Zr2Fe3Ni (space group R-3m)
functional: ML-r2SCAN
unscreened plasma energy of free electrons: 3.0 eV

Ag3SnSb (space group C2/m)
functional: ML-r2SCAN
resistivity times mean free path along best axis: 13 ×10⁻¹⁶ Ω m²